1. monoclinic Ba2GeTe2Se2 [#11], tellurium-site niobium (Nb_Te): ML-r2SCAN+rVV10 with HSE06 band edges (remark: further charges may be stable) transition level above valence band (0/-1) 1.13 eV